{"compound": "Pd(001) on Li2O(111) (antifluorite structure)", "method": "ML-r2SCAN+rVV10 with HSE06 band edges", "electron Schottky barrier [eV]": 4.75}
{"compound": "rutile-structured MgF2(100)–Ag(111) interface", "method": "ML-r2SCAN+rVV10 with HSE06 band edges", "electron Schottky barrier [eV]": 2.40}